{"formula": "Sb2SrZn2 (1 0 1)", "sg": "#62", "xc": "ML-r2SCAN+rVV10", "surface energy [J/m2]": 0.6}